Estimates from a network trained on simulations for materials that may not exist (not simulated directly)

MoSi<sub>2</sub>(110)/single-layer ZrS<sub>3</sub> contact
functional: ML-r²SCAN+rVV10
W<sub>ad</sub> (unrelaxed): 1.48 J/m²

C<sub>10</sub>H<sub>18</sub>Se<sub>2</sub>Pb in C2/c
functional: ML-r²SCAN+rVV10
E<sub>form</sub>: -0.12 eV per atom

Nd2Pu3S12Br4Cl5 in P-1
functional: ML-r²SCAN+rVV10
effective mass of a hole (m*<sub>h</sub>): 10.0 m_0

N<sub>2</sub>SnZn in P3m1, diffusion of interstitial tin, ion charge: 3, path: the easiest
functional: ML-r²SCAN on a learned potential's paths
E<sub>mig</sub>: 0.73 eV

B<sub>2</sub>CsNbO<sub>6</sub> in Pmn2<sub>1</sub>
functional: ML-HSE06
electronic dielectric constant: 3.06

C<sub>6</sub>H<sub>6</sub>AgNO<sub>2</sub> in P2<sub>1</sub>/c
functional: ML-r²SCAN+rVV10
modulus of rigidity: 8.1 GPa

V<sub>3</sub>Pd/ZrO<sub>2</sub> interface, with 2 O/nm² at the interface
functional: ML-r2SCAN
remark: a learned potential made the glass; this method failed a lab check
effective work function of the metal on the dielectric: 4.00 eV

WP<sub>2</sub>/BeTe(001) metal-semiconductor junction
functional: ML-r2SCAN
interface energy per unit area: 1.65 J/m²

amorphous Mo54Zr46 oxide
functional: ML-r²SCAN+rVV10
remark: a learned potential made the glass
modulus of elasticity in tension: 69 GPa

GaIrNiTi in I-4m2
functional: ML-PBEsol + SOC
resistivity ρ at 300 K: 40.4 uOhm cm

MoO<sub>6</sub>Sr<sub>3</sub> in P2<sub>1</sub>/c, (010)-oriented surface, from the bulk band edges
functional: ML-HSE06
ionization potential (IP): 6.80 eV

a-SiO<sub>2</sub>/a-HfO<sub>2</sub> interface with Ho–Ti oxide interlayer (cation ratio 75:25)
functional: ML-r2SCAN
remark: a learned potential made the glass; this method failed a lab check; the HfO2 is largely crystalline
shift in threshold voltage: -0.246 V

GeMo<sub>4</sub>O<sub>8</sub> in F-43m, (100)-oriented surface
functional: ML-r2SCAN
ionization potential (IP): 4.40 eV

P42/mnm MgF2(110) on F-43m CdTe(110), fit 2
functional: ML-r²SCAN+rVV10
remark: this method failed a lab check
work of separation (WoS): 0.32 J/m²

Bi<sub>2</sub>O<sub>9</sub>Rh<sub>2</sub>Zr<sub>6</sub> in Pbam
functional: ML-r2SCAN
bulk modulus B<sub>0</sub>: 141 GPa

Al0.0625Ga0.9375As0.4375Sb0.5625/In0.4375Al0.5625As0.875Sb0.125 on InAs(001)
functional: ML-HSE06 + SOC
remark: this method failed a lab check
hole barrier from Al<sub>0.0625</sub>Ga<sub>0.9375</sub>As<sub>0.4375</sub>Sb<sub>0.5625</sub> into In<sub>0.4375</sub>Al<sub>0.5625</sub>As<sub>0.875</sub>Sb<sub>0.125</sub>: 0.49 eV